Learned estimates of DFT results for possibly hypothetical materials (not simulated directly):

ML-DFT-r2SCAN run on Ta6VInB3 (Pmm2) finished: electronic density of states at the Fermi level N(E_F) = 0.427 per eV per atom
ML-DFT-r2SCAN run on hexagonal Mg2Fe4B2W (P6/mmm) finished: electronic density of states at the Fermi level N(E_F) = 0.462 per eV per atom
ML-DFT-r2SCAN run on cubic La-Ni-Co-Al compound La6Ni2CoAl (Fm-3m) finished: electronic density of states at the Fermi level N(E_F) = 0.92 per eV per atom
ML-DFT-r2SCAN run on hexagonal Co-Cr compound Co4Cr3 (P6/mmm) finished: electronic density of states at the Fermi level N(E_F) = 0.85 per eV per atom
ML-DFT-r2SCAN run on tetragonal Ba-Fe-Nb compound BaFeNb6 (P4/mmm) finished: electronic density of states at the Fermi level N(E_F) = 0.96 per eV per atom
ML-r2SCAN+rVV10 run on orthorhombic La-Ni-Bi-Pt compound La9Ni4Bi3Pt2 (Pnma) finished: electronic density of states at the Fermi level N(E_F) = 0.519 per eV per atom
ML-DFT-r2SCAN run on FeCo3Pt2 (Cmmm) finished: electronic density of states at the Fermi level N(E_F) = 0.623 per eV per atom
ML-DFT-r2SCAN run on rhombohedral barium indium nitride (Ba6In5N) (R-3c) finished: electronic density of states at the Fermi level N(E_F) = 0.599 per eV per atom
ML-DFT-r2SCAN run on ZrTiSnC (P-3m1) finished: electronic density of states at the Fermi level N(E_F) = 0.412 per eV per atom
ML-r2SCAN+U run on rhombohedral TiMn3V3Cu5Te2O24 (R-3m) finished: electronic density of states at the Fermi level N(E_F) = 0.121 per eV per atom
ML-DFT-r2SCAN run on TaNiAu4 (P4/mmm) finished: electronic density of states at the Fermi level N(E_F) = 0.596 per eV per atom
ML-DFT-r2SCAN run on tetragonal Sc-Ru-Rh compound Sc4RuRh (P4/mmm) finished: electronic density of states at the Fermi level N(E_F) = 0.562 per eV per atom
ML-DFT-r2SCAN run on hexagonal Hf-Cr-Ni compound Hf9Cr4Ni (P63/mmc) finished: electronic density of states at the Fermi level N(E_F) = 0.85 per eV per atom
ML-DFT-r2SCAN run on tetragonal Ca-Pd-Pt-Ga compound Ca2Pd3PtGa4 (P-4m2) finished: electronic density of states at the Fermi level N(E_F) = 0.444 per eV per atom
ML-DFT-r2SCAN run on orthorhombic Nb-W compound Nb7W5 (Cmmm) finished: electronic density of states at the Fermi level N(E_F) = 0.80 per eV per atom
ML-DFT-r2SCAN run on monoclinic Cr-Ni-Co compound Cr5Ni5Co2 (C2/m) finished: electronic density of states at the Fermi level N(E_F) = 0.86 per eV per atom
ML-DFT-r2SCAN run on cubic Hf-Rh-In compound Hf2RhIn (Fm-3m) finished: electronic density of states at the Fermi level N(E_F) = 0.74 per eV per atom
ML-DFT-r2SCAN run on tetragonal Mn-Ru-Pd compound Mn6RuPd (P4/m) finished: electronic density of states at the Fermi level N(E_F) = 0.507 per eV per atom
ML-DFT-r2SCAN run on Cr9Rh (C2/m) finished: electronic density of states at the Fermi level N(E_F) = 0.409 per eV per atom
ML-DFT-r2SCAN run on hexagonal barium uranium sulfide (BaU2S4) (P-6m2) finished: electronic density of states at the Fermi level N(E_F) = 0.194 per eV per atom
ML-DFT-r2SCAN run on LaScMgAg (P4mm) finished: electronic density of states at the Fermi level N(E_F) = 0.91 per eV per atom
ML-DFT-r2SCAN run on Y2Sc3In14Sn7 (Pmm2) finished: electronic density of states at the Fermi level N(E_F) = 0.403 per eV per atom
ML-DFT-r2SCAN run on Ni5IrZn4 (P4/mmm) finished: electronic density of states at the Fermi level N(E_F) = 0.544 per eV per atom
ML-DFT-r2SCAN run on tetragonal calcium scandium silicide (CaSc2Si2) (I4/mmm) finished: electronic density of states at the Fermi level N(E_F) = 0.367 per eV per atom